Machine-learning estimates, not calculations

3C-Ag(100)/β-TeO3(11-20) junction
functional: surrogate r2SCAN+rVV10
remark: this method failed a lab check: work of separation
work of separation per unit area: 2.13 J/m²

P6/mmm NbB2(10-11) on Fm-3m NaCl(110)
functional: surrogate r2SCAN+rVV10
remark: this method failed a lab check: work of separation
work of separation per unit area: 0.52 J/m²

face-centered cubic Pb(100)/cubic CsAu(110) junction
functional: surrogate r2SCAN+rVV10
remark: this method failed a lab check: work of separation
work of separation per unit area: 0.67 J/m²

monoclinic Ga2O3(100)/tetragonal MgSiAs2(101) junction
functional: surrogate r2SCAN+rVV10
work of separation per unit area: 0.66 J/m²

Cu3Au-type NbIr3(111)/tetragonal MnIr(112) junction
functional: surrogate r2SCAN+rVV10
work of separation per unit area: 4.52 J/m²

Pm-3m RuAl(100) on C2/m As2Te3(001)
functional: surrogate r2SCAN+rVV10
remark: this method failed a lab check: work of separation
work of separation per unit area: 3.98 J/m²

orthorhombic AlInN2(110) [wurtzite (10-10)]/hexagonal BeO(10-10) junction
functional: surrogate r2SCAN+rVV10
work of separation per unit area: 1.03 J/m²

P4/mbm V3B2(110) on I41/amd YSi2(001)
functional: surrogate r2SCAN+rVV10
work of separation per unit area: 3.83 J/m²

cubic La(111)/hexagonal Li3P(0001) junction
functional: surrogate r2SCAN+rVV10
remark: this method failed a lab check: work of separation
work of separation per unit area: 1.01 J/m²

tetragonal Nb5Si3(101)/TiO2(101) [I4_1/amd] junction
functional: surrogate r2SCAN+rVV10
remark: this method failed a lab check: work of separation
work of separation per unit area: 2.27 J/m²

hexagonal Ru(10-11)/rhombohedral NaBiO3(0001) junction
functional: surrogate r2SCAN+rVV10
remark: this method failed a lab check: work of separation
work of separation per unit area: 3.53 J/m²

orthorhombic CsPbBr3(010)/hexagonal YSF(10-10) junction
functional: surrogate r2SCAN+rVV10
work of separation per unit area: 0.37 J/m²

F-43m CdS(110) on Ama2 Sr2GeSe4(010)
functional: surrogate r2SCAN+rVV10
work of separation per unit area: 0.82 J/m²

CaCu5-type YCo5(10-10)/orthorhombic CrB(010) junction
functional: surrogate r2SCAN+rVV10
work of separation per unit area: 4.67 J/m²

Mo2C(110) (ζ-Fe2N structure) with a Pd(001) overlayer
functional: surrogate r2SCAN+rVV10
remark: this method has passed no lab check, and failed one on pairs that react
interface separation energy: 4.21 J/m²

orthorhombic Cu2SnTe3(010)/monoclinic TaSb2(001) junction
functional: surrogate r2SCAN+rVV10
work of separation per unit area: 1.57 J/m²